Estimates, from a fitted model

For each compound: ML-estimated thermal conductivity [W/(m K)]; ML-estimated Young's modulus [GPa]; ML-estimated formation enthalpy [eV/atom]; ML-estimated linear thermal expansion coefficient [ppm/°C]; ML-estimated volume per atom [Å³/atom]
Na6MnSnAs3P, 1.39 40.8 -0.49 25.8 24
Se6SiTe2, 0.77 26.4 -0.16 18.9 28
FIrSb, 16.5 131 -1.0 10.3 17.3
RbGa(MoO4)2, 2.38 46.4 -2.1 19.5 17.1
Co3PSe3, 2.55 126 -0.43 12.6 16.0
LaMg2Bi2, 4.04 64 -0.67 13.3 31
AlGe2HO6, 5.4 128 -2.2 5.8 11.1
La0.29Ce0.71O1.95, 7.1 202 -3.8 11.4 13.9
Ag7.2Cu0.8SiTe6, 0.253 33.5 -0.16 18.3 25
Ho1.96Ni0.04O3, 7.1 179 -3.9 8.5 14.7
Sr3P2Se8, 0.96 42.9 -1.2 16.7 27
MgZn2Sb2, 2.04 51 -0.27 18.4 24
KAgS, 1.07 41.0 -0.79 26.9 24
NaBa4Sb3, 1.01 39.0 -1.1 18.3 40
NaYZr2O6, 2.52 200 -3.5 9.1 12.9
MgGeS3 [R-3], 2.32 83 -0.9 11.8 19.8